{"formula": "Sr3BiO5", "sg": "No. 14", "case": "T = 300 K", "xc": "ML-DFT-r2SCAN", "lattice thermal conductivity without isotope scattering [W m-1 K-1]": 1.57}
{"formula": "BeCdAg2Se3", "sg": "F-43m", "case": "at 300 K", "xc": "ML-r2SCAN+rVV10", "lattice thermal conductivity without isotope scattering [W m-1 K-1]": 0.69}
{"formula": "AgMn2TeO6", "sg": "P1", "case": "at 300 K", "xc": "ML-r2SCAN+U", "lattice thermal conductivity without isotope scattering [W m-1 K-1]": 2.48}
{"formula": "Pr2AlO3N", "sg": "No. 107", "xc": "ML-DFT-r2SCAN", "κL (avg., isotopically pure, 300 K, r2SCAN-BTE) [W m-1 K-1]": 8.9}
{"formula": "Er2S3", "sg": "R-3c", "xc": "ML-DFT-r2SCAN", "κL (avg., isotopically pure, 300 K, r2SCAN-BTE) [W m-1 K-1]": 6.1}
{"formula": "SrZrGeO5", "sg": "No. 15", "case": "T = 300 K", "xc": "ML-DFT-r2SCAN", "lattice thermal conductivity without isotope scattering [W m-1 K-1]": 2.39}
{"formula": "Fe2OF4", "sg": "No. 15", "case": "T = 300 K", "xc": "ML-r2SCAN+U", "lattice thermal conductivity without isotope scattering [W m-1 K-1]": 4.7}
{"formula": "LaInSe2", "sg": "No. 227", "xc": "ML-DFT-r2SCAN", "κL (avg., isotopically pure, 300 K, r2SCAN-BTE) [W m-1 K-1]": 0.92}
{"formula": "potassium copper phosphate", "sg": "No. 64", "case": "T = 300 K", "xc": "ML-DFT-r2SCAN", "lattice thermal conductivity without isotope scattering [W m-1 K-1]": 1.98}
{"formula": "Cu2Cr2GeS6", "sg": "No. 12", "case": "T = 300 K", "xc": "ML-DFT-r2SCAN", "lattice thermal conductivity without isotope scattering [W m-1 K-1]": 6.2}
{"formula": "ordered Mg0.5Cd0.5Se", "sg": "No. 156", "case": "T = 300 K", "xc": "ML-r2SCAN+rVV10", "lattice thermal conductivity without isotope scattering [W m-1 K-1]": 7.6}
{"formula": "Ba10Mg14WO27", "sg": "Pm", "case": "temperature: 300", "xc": "ML-DFT-r2SCAN", "κL (avg., isotopically pure, 300 K, r2SCAN-BTE) [W m-1 K-1]": 2.24}
{"formula": "Na7Mo2Br2ClO10", "sg": "No. 2", "case": "T = 300 K", "xc": "ML-DFT-r2SCAN", "lattice thermal conductivity without isotope scattering [W m-1 K-1]": 0.86}
{"formula": "HPr(SeO4)2", "sg": "No. 2", "case": "T = 300 K", "xc": "ML-DFT-r2SCAN", "lattice thermal conductivity without isotope scattering [W m-1 K-1]": 1.51}
{"formula": "Ba2GaO3F", "sg": "No. 129", "case": "T = 300 K", "xc": "ML-DFT-r2SCAN", "lattice thermal conductivity without isotope scattering [W m-1 K-1]": 3.7}
{"formula": "CsAc2F7", "sg": "No. 65", "case": "T = 300 K", "xc": "ML-DFT-r2SCAN", "lattice thermal conductivity without isotope scattering [W m-1 K-1]": 1.81}
{"formula": "SrGa2MoN5", "sg": "No. 62", "case": "T = 300 K", "xc": "ML-DFT-r2SCAN", "lattice thermal conductivity without isotope scattering [W m-1 K-1]": 3.7}
{"formula": "lanthanum gallium garnet", "sg": "No. 230", "xc": "ML-DFT-r2SCAN", "κL (avg., isotopically pure, 300 K, r2SCAN-BTE) [W m-1 K-1]": 7.0}
{"formula": "ThP14Ir3Ru", "sg": "P21", "case": "at 300 K", "xc": "ML-r2SCAN+rVV10", "lattice thermal conductivity without isotope scattering [W m-1 K-1]": 11.9}
{"formula": "Mg3Sc2SiSn6O20", "sg": "Pbam", "case": "at 300 K", "xc": "ML-DFT-r2SCAN", "lattice thermal conductivity without isotope scattering [W m-1 K-1]": 7.9}
{"formula": "Sr2SnS4", "sg": "No. 11", "case": "T = 300 K", "xc": "ML-DFT-r2SCAN", "lattice thermal conductivity without isotope scattering [W m-1 K-1]": 0.81}
{"formula": "CsZn(CO3)F", "sg": "No. 188", "case": "T = 300 K", "xc": "ML-DFT-r2SCAN", "lattice thermal conductivity without isotope scattering [W m-1 K-1]": 1.37}
{"formula": "ZnGe3Te4", "sg": "No. 160", "xc": "ML-r2SCAN+rVV10", "κL (avg., isotopically pure, 300 K, r2SCAN-BTE) [W m-1 K-1]": 2.32}
{"formula": "SrAg2S2", "sg": "P42/mnm", "case": "temperature: 300", "xc": "ML-r2SCAN+rVV10", "κL (avg., isotopically pure, 300 K, r2SCAN-BTE) [W m-1 K-1]": 0.72}
{"formula": "Nb2Sn2B4N2O9", "sg": "No. 176", "case": "T = 300 K", "xc": "ML-r2SCAN+U", "lattice thermal conductivity without isotope scattering [W m-1 K-1]": 4.5}
{"formula": "nickel(II) fluoride", "sg": "No. 186", "case": "T = 300 K", "xc": "ML-r2SCAN+U+rVV10", "lattice thermal conductivity without isotope scattering [W m-1 K-1]": 18.5}
{"formula": "Ba3LaRhO6", "sg": "No. 167", "case": "T = 300 K", "xc": "ML-DFT-r2SCAN", "lattice thermal conductivity without isotope scattering [W m-1 K-1]": 4.2}
{"formula": "MnScLaO4", "sg": "No. 74", "case": "T = 300 K", "xc": "ML-r2SCAN+U", "lattice thermal conductivity without isotope scattering [W m-1 K-1]": 4.8}
{"formula": "Sc2S2Se", "sg": "P1", "case": "at 300 K", "xc": "ML-DFT-r2SCAN", "lattice thermal conductivity without isotope scattering [W m-1 K-1]": 4.6}
{"formula": "K5InS4", "sg": "No. 14", "xc": "ML-r2SCAN+rVV10", "κL (avg., isotopically pure, 300 K, r2SCAN-BTE) [W m-1 K-1]": 0.58}
{"formula": "VF4", "sg": "Cmmm", "case": "at 300 K", "xc": "ML-r2SCAN+U", "lattice thermal conductivity without isotope scattering [W m-1 K-1]": 3.4}
{"formula": "gallium orthoarsenate", "sg": "No. 20", "xc": "ML-DFT-r2SCAN", "κL (avg., isotopically pure, 300 K, r2SCAN-BTE) [W m-1 K-1]": 3.6}